Surrogate-model predictions (not first-principles results)

1. MgNi₄Sb₂ [#140]: ML-DFT-r2SCAN bulk modulus 121 GPa